Note: every value here is a machine-learned estimate of the named method's result; none was calculated or measured. Some random noise has been added.

Here the dopant segregation energy (best interface site relative to the semiconductor interior, negative if the interface is preferred) for Ga occupying one Ge site at the boundary between Ge(001) and a film of TiAl3 (remark: an idealized interface) is given by ML-estimated r2SCAN as about -1.2 eV.
Modelling Mn on Si's site next to Ta on Ge's site in zinc-blende SiGe (F-43m, an ordered alloy) with ML-estimated HSE06, one finds that the pair binding energy (> 0 is attractive) for neutral defects is 2.5 eV.
We consider the Ti–F complex (Ti_i–F_C) in cubic diamond (C), for which the ML-estimated HSE06 Eb (neutral defects, energy released on pairing) is 8.8 eV.
[ML-estimated r2SCAN] The best-site segregation energy for the Al-on-Si substitution where Pt7Cu meets Si(110) (remark: an idealized interface) is -1.4 eV.
With exchange and correlation described by ML-estimated r2SCAN, the segregation energy (energy change on moving the dopant from inside the semiconductor to its most stable interface site) for the a-Y2Zr2O7/Si3Ge(001) heterointerface hosting substitutional Al (remark: an idealized interface; a learned potential made the glass) is -1.2 eV.
The ML-estimated r2SCAN number for the minimum segregation energy (interface minus semiconductor interior, at the most favourable site) of interstitial N at the Ge(111) face beneath a layer of Zr2Si (relaxed from COD 2310931) (remark: an idealized interface) is -4.1 eV.
Question: For Ni(111) in contact with TiO2(101) (rutile structure) across an interface containing a sheet density of 9.3e14 S atoms per cm² (remark: not checked against measurements), what is the relaxed separation work (lower of the values for leaving the impurity on the film or on the substrate) in ML-estimated r2SCAN? Answer: 0.0 J/m².
We consider a single Sb atom replacing Si where Lu (hcp) meets SiGe(001) (remark: an idealized interface), for which the ML-estimated r2SCAN segregation energy (minimum dopant energy over interface sites minus its energy within the semiconductor) is -1.2 eV.
For As on the Si sublattice in the interfacial region of CuAl/Si(110) (remark: an idealized interface), the ML-estimated r2SCAN dopant segregation energy (best interface site relative to the semiconductor interior, negative if the interface is preferred) is about -0.9 eV.
The predicted neutral binding energy (referenced to the two isolated neutral defects, positive if pairing is favoured) for WS2 monolayer with an adsorbed Zr atom sitting right next to an extra Zr atom on the monolayer, using ML-estimated HSE06, is 4.1 eV.
